Values estimated by a neural network for possibly hypothetical materials (not simulated directly).

We ran ML-r2SCAN on the La-Pd-Al compound LaPd₂Al₂ (Cmmm, No. 65) and found that its ε2^inter(0.75 eV) is 44.
When Ti₃Nb₂Al₄Zn₂Ge₄ (Pmm2, No. 25) is calculated with ML-r2SCAN, the net magnetization is 0.00 μB/atom.
We ran ML-r2SCAN on Dy2RhMo3 (P63/mmc) and found that its elastic constant C11 is 232 GPa.
We ran ML-r2SCAN on C₁₉H₁₆N₂ (P1, No. 1) and found that its estimated band-gap deformation potential dE_g/d ln V is 0.9 eV.
When the Y-Nb-Ni compound YNb₂Ni₉ (R3̄m, No. 166) is calculated with ML-r2SCAN, the unscreened plasma energy (minimum over polarisation directions) is 2.2 eV.
When TeS₂ (tellurium disulfide) (P2₁, No. 4) is calculated with ML-r2SCAN+rVV10, the electron density-of-states effective mass is 1.5 m_0.
When C₁₂H₂₈Cs₂CdN₁₂O₂₂ (P1̄, No. 2) is calculated with ML-r2SCAN+rVV10 shifted to the HSE06 gap, the birefringence Δn at long wavelengths is 0.19.
We ran ML-r2SCAN on BaAcAgSe₂S (P1, No. 1) and found that its phonon contribution to the static permittivity is 8.
We ran ML-r2SCAN+rVV10 shifted to the HSE06 gap on ordered TlI₀.₇₅Br₀.₂₅ (Cmmm, No. 65) and found that its lowest photon energy with direct absorption coefficient α_dir ≥ 1 μm⁻¹ is 2.6 eV.
We ran ML-r2SCAN on the chromium copper arsenide CrCuAs (P6̄2m, No. 189) and found that its ν is 0.32.
We ran ML-r2SCAN on the Mg-Sc-Ga compound Mg₃ScGa₃ (C2/m, No. 12) and found that its volume per atom is 20 Å^3/atom.
When BaGa2C2 (P4/mbm) is calculated with ML-r2SCAN, the λ_dip (reflectance) is 516 nm.
When the Ca-Sn compound Ca₃Sn₄ (Cmcm, No. 63) is calculated with ML-r2SCAN, the reflectance (λ = 633 nm) is 55 %.
We ran ML-r2SCAN+rVV10 shifted to the HSE06 gap on ordered Cs₀.₇₅Rb₀.₂₅Br (Cmmm, No. 65) and found that its linear absorption coefficient (direct transitions, 589 nm) is 0 per μm.
We ran ML-r2SCAN with HSE06 band edges on C replacing O (C_O) in orthorhombic arsenic(V) oxide (remark: further charges may be stable) and found that its (+/0) level's depth below the conduction band minimum is 1.0 eV.
When the Zn-Ag-Pt compound Zn₄AgPt₅ (P4/mmm, No. 123) is calculated with ML-r2SCAN, the elastic constant C13 is 162 GPa.